Output of a DFT surrogate for possibly hypothetical materials:

AlYP2S6 (Fdd2), Al vacancy (V_Al), in the growth limit that most favours this defect
functional: ML-r2SCAN with HSE06 band edges
remark: further charges may be stable
formation energy for EF in the middle of the band gap: 1.59 eV

ordered SrZr0.5Ti0.5O3 (Fm-3m), vacancy-mediated Sr self-diffusion, ion charge: 2, path: the easiest
functional: ML-r2SCAN on a learned potential's paths
diffusion barrier: 3.81 eV

PdLi4Se2Br2F16 (P-1)
functional: ML-r2SCAN+rVV10
hole effective mass mp*: 18.9 m0

film of Cu3Au(111) on rock salt-type ZrN(110)
functional: ML-r2SCAN+rVV10
remark: this method failed a lab check
ideal work of separation: 2.79 J/m2

Ga2AsSb(110)–W5Si3 interface
functional: ML-r2SCAN meta-GGA
interface energy E_int: 1.44 J/m2

AlGaN2(0001)–Pd2Si interface
functional: ML-r2SCAN meta-GGA
interface energy E_int: 1.75 J/m2

SiGe(110)–IrSn2 interface
functional: ML-r2SCAN meta-GGA
interface energy E_int: 0.71 J/m2

GaMnRh4Ru2 (P4/mmm)
functional: ML-r2SCAN meta-GGA
plasma energy ħω_p: 3.49 eV

VTi2CN2 (R3m)
functional: ML-r2SCAN meta-GGA
plasma energy ħω_p: 4.43 eV

C9H15ClO (Cm)
functional: ML-r2SCAN+rVV10
conduction-band effective mass: 5.2 m0

film of Rh(001) on matlockite-type LaOBr(001)
functional: ML-r2SCAN+rVV10 with HSE06 band edges
n-type Schottky barrier height: 1.69 eV

Sn7Pt16Zr6 (Fm-3m)
functional: ML-r2SCAN, from the Fermi surface
⟨ωp⟩: 2.21 eV

Ra3SiSn2O9 (P3m1), at T = 300 K
functional: ML-r2SCAN+U
κ_lat without phonon-isotope scattering: 3.14 W m⁻¹ K⁻¹

PrCuS2(110)/InGa3N4(010) [wurtzite (11-20)] heterostructure
functional: ML-r2SCAN+rVV10 with HSE06 band edges
remark: 4f levels left out
valence band offset (film relative to the substrate): 0.82 eV

a-Zr–O–N (36.1 at.% Zr, 47.3 at.% O and 16.6 at.% N)
functional: ML-r2SCAN+rVV10
remark: a learned potential made the glass
ρ: 5.57 g/cc

Ag3Ru2Sb(SO4)6 (C2)
functional: ML-HSE06 hybrid DFT
optical dielectric constant: 3.15